Surrogate-model predictions.

formula; symmetry; method; spectral reflectance R(λ) at 633 nm [%]
B2 Ca1 Ni7 Pd2; R-3m; ML-r²SCAN; 60.4
Hf7VCoSn7Rh7; P-3m1; ML-r²SCAN; 47.4
Ho3 Pt1; Pnma; ML-r²SCAN; 55.2
Hf3 Pd1 Pt12; P4/mmm; ML-r²SCAN; 58.3
Ga3 La2 Rh1; Cm; ML-r²SCAN; 54.6
Ag3 Au2 Sn8; Cmmm; ML-r²SCAN; 76.1
YNbBa6; P4/mmm; ML-r²SCAN; 55.9
Mn2Ni2RhIrAl2; P4/mmm; ML-r²SCAN; 52.2
Fe3 Ni5 Te8; I4/m; ML-r²SCAN; 52.4
In1 Ir1 Ni3 Sc1 Si2; P3; ML-r²SCAN; 51.2
Ag2 Cs2 Pd1; R-3m; ML-r2SCAN+rVV10; 32.9
Au1 La2 Zn2; Pm; ML-r²SCAN; 63.2